Sr4Mg4Fe3H22 (strontium magnesium iron hydride) (P31)
functional: ML-r2SCAN meta-GGA
remark: without LO-TO splitting
maximum zone-center phonon frequency (no LO-TO splitting): 1850 cm^-1